# Values estimated by a neural network for known or invented materials (not calculations)

With ML-r2SCAN+U, we obtain for SrCuAs4O12 (space group P-31m) an E_f of -1.6 eV atom⁻¹.
With ML-r2SCAN, we obtain for Cu3In3Ta2S8 (space group C2) an electron effective mass m* of 1.5 mₑ.
With ML-r2SCAN, we obtain for the (120) surface of Ca4HfGe3Si4O20 (space group P-1) an ionisation energy of 6.6 eV.
Calculations on RuAl (110) (Pm-3m) deposited on SrIn2O4 (101) (Pnma), fit 4 with ML-r2SCAN+rVV10 with HSE06 band edges (remark: this method failed a lab check) yield an electron Schottky barrier of 0.2 eV.
Calculations on a vacant Sb site (VSb) in MgSb2Se2S2 (space group C2/m) with ML-r2SCAN+rVV10 with HSE06 band edges (remark: further charges may be stable) yield a trap level E_t − E_v (+1/0) of 0.3 eV.
With ML-r2SCAN, we obtain for Li2O3 (space group Fdd2) (300 K) a lattice thermal conductivity κ_l in the absence of isotopic disorder of 4 W/m-K.
Calculations on ZrPtSi4 (space group F-43m) with ML-r2SCAN yield a bulk modulus of 135 GPa.
With ML-r2SCAN, we obtain for a neutral O vacancy in Ti3O (space group P312) (O-rich) a formation energy of 6.2 eV.
Calculations on a Cd (0001)/ZrO2 (001) (baddeleyite structure) stack with ML-r2SCAN+rVV10 (remark: this method failed a lab check) yield an ideal work of separation of 0.6 J/m^2.
With ML-HSE06 + SOC, we obtain for GaSb/In0.0625Al0.9375Sb on a (001) InP substrate (remark: this method failed a lab check) a ΔE_c (In0.0625Al0.9375Sb relative to GaSb) of -0.1 eV.
Calculations on the (101) surface of ZrSiO4 (space group I4_1/amd) (from the bulk band edges) with ML-r2SCAN yield an ionisation energy of 6.3 eV.
Calculations on Li at the Mg position (LiMg) in MgAl2O4 (space group Fd-3m) with ML-HSE06 (remark: further charges may be stable) yield a trap level E_t − E_v (0/-1) of 1.0 eV.